Estimated by a model fitted to DFT

Fd3̄m Bi₂Ir₂O₇ (110) on top of Fm3̄m Pd (111)
functional: ML-estimated r2SCAN+rVV10
work of separation W_sep: 2.36 J/m2